amorphous Se<sub>0.6</sub>Ge<sub>0.17</sub>Te<sub>0.14</sub>Sb<sub>0.09</sub> was studied in ML-r²SCAN (remark: a learned potential made the glass), where its total dielectric constant (electronic + ionic) equals 13.2.
Within ML-r²SCAN, amorphous In<sub>0.41</sub>Zn<sub>0.35</sub>Sn<sub>0.24</sub>O<sub>x</sub> (remark: a learned potential made the glass) is found to have a total dielectric constant (electronic + ionic) of 15.3.
Within ML-r²SCAN, amorphous Zr86Si14 oxide (remark: a learned potential made the glass) is found to have a total dielectric constant (electronic + ionic) of 20.5.
amorphous Al<sub>0.42</sub>Zr<sub>0.24</sub>Ti<sub>0.21</sub>Sr<sub>0.13</sub>O<sub>1.66</sub> was studied in ML-r²SCAN (remark: a learned potential made the glass), where its total dielectric constant (electronic + ionic) equals 15.2.